Estimated by a model fitted to DFT

- ferroelectric orthorhombic HfO2, Ti-on-Hf substitution directly beside the Fe_Hf substitutional defect: surrogate HSE06 complex binding energy for total charge +3 -0.13 eV